Surrogate-model predictions

estimated HSE06 hybrid DFT gives a complex of a substitutional gallium impurity at the phosphorus site and interstitial vanadium in zinc-blende indium monophosphide a binding energy (positive if they attract) (Ga_P(+1) + vanadium_i(+2) → Ga_P–vanadium_i(+3)) of 0.82 eV.